Surrogate-model predictions for known or invented materials (not simulated directly).

[ML-DFT (r2SCAN)] Ni6Ga6Nb2Zr9 (210) [P4/mbm]: vacuum work function = 3.95 eV
[an ML model of a dielectric-dependent hybrid + SOC] NaSbO3/SrSn0.25Ti0.75O3 on LaScO3(001) (remark: this method failed a lab check): conduction-band offset (SrSn0.25Ti0.75O3 minus NaSbO3) = 1.54 eV